Surrogate-model predictions

| compound | theory | remark | result |
|---|---|---|---|
| I4/mmm WSi2(110) on P63/mmc AuSn(0001) | ML-estimated r²SCAN+rVV10 | - | separation work 2.77 J m-2 |
| P63/mmc NiAs(10-10) on Pnma SrCaSn(100) | ML-estimated r²SCAN+rVV10 | this method failed a lab check: work of separation | separation work 1.61 J m-2 |
| magnesium bismuthate (100) on top of calcium selenide (100) | ML-estimated r²SCAN+rVV10 | - | separation work 1.35 J m-2 |
| Cu$_3$Au(111)–polar orthorhombic hafnia-type hafnium oxide (110) interface | ML-estimated r²SCAN+rVV10 | this method failed a lab check: a work of adhesion's change between two substrates | ideal work of separation (W$_{sep}$) 1.32 J m-2 |
| LaRu$_2$(111) on top of IrGe$_4$(0001) | ML-estimated r²SCAN+rVV10 | - | separation work 3.12 J m-2 |
| antimony(0001)–lithium metasilicate (100) interface | ML-estimated r²SCAN+rVV10 | this method failed a lab check: a work of adhesion's change between two substrates | ideal work of separation (W$_{sep}$) 0.22 J m-2 |
| Nb$_4$O$_5$(101) on top of Hf$_2$Ge(101) | ML-estimated r²SCAN+rVV10 | - | separation work 3.24 J m-2 |
| Al$_3$Sc(111)–molybdenum disilicide (101) interface | ML-estimated r²SCAN+rVV10 | this method has passed no lab check, and failed one on pairs that react | ideal work of separation (W$_{sep}$) 2.76 J m-2 |
| magnesium bismuthate (100) on top of sodium bifluoride (01$\bar{1}$2) | ML-estimated r²SCAN+rVV10 | - | separation work 0.94 J m-2 |
| lutetium(10$\bar{1}$1) on top of vanadium diboride (10$\bar{1}$2) | ML-estimated r²SCAN+rVV10 | - | separation work 4.62 J m-2 |
| copper indium oxide (11$\bar{2}$0) on top of silver orthosilicate (110) | ML-estimated r²SCAN+rVV10 | - | separation work 1.24 J m-2 |
| cobalt monogermanide (001) on top of zinc telluride (110) | ML-estimated r²SCAN+rVV10 | this method failed a lab check: work of separation | separation work 1.42 J m-2 |